Estimated by a model fitted to DFT

ML-r2SCAN+rVV10 gives a film of Nb<sub>3</sub>Au(111) on Cs<sub>2</sub>TeBr<sub>6</sub>(111) (remark: this method failed a lab check: work of separation) a work of separation W<sub>sep</sub> of 1.56 J m⁻². ML-r2SCAN+rVV10 predicts that a film of SrHg(111) on MgO<sub>2</sub>H<sub>2</sub>(0001) (remark: this method failed a lab check: work of separation) has a work of separation W<sub>sep</sub> of 0.77 J m⁻². ML-r2SCAN+rVV10 predicts that Pm-3m TbZn(110) on P-3m1 Ba3MgNb2O9(11-20) (remark: this method failed a lab check: work of separation) has a work of separation W<sub>sep</sub> of 1.6 J m⁻². ML-r2SCAN+rVV10 gives a film of CuCl(100) on SrTiN<sub>2</sub>(001) a work of separation W<sub>sep</sub> of 1.23 J m⁻². ML-r2SCAN+rVV10 gives a film of SrSn(111) on RuAl(100) a work of separation W<sub>sep</sub> of 3.19 J m⁻². ML-r2SCAN+rVV10 gives a film of Sc<sub>2</sub>C(01-11) on Cu(110) a work of separation W<sub>sep</sub> of 2.57 J m⁻². ML-r2SCAN+rVV10 predicts that F-43m ZnSe(110) on P63/mmc LiO(10-10) has a work of separation W<sub>sep</sub> of 0.24 J m⁻². ML-r2SCAN+rVV10 predicts that a film of PdTe(10-10) on GeS(100) (remark: this method failed a lab check: work of separation) has a work of separation W<sub>sep</sub> of 0.34 J m⁻².